Estimates for ideal, clean interfaces

Calculations on P4/mmm Sr2Nb5O9(001) on Fd-3m ZnAl2O4(100) with ML-predicted r²SCAN+rVV10 (remark: this method failed a lab check: work of separation) yield a work of separation of 2.55 J/m².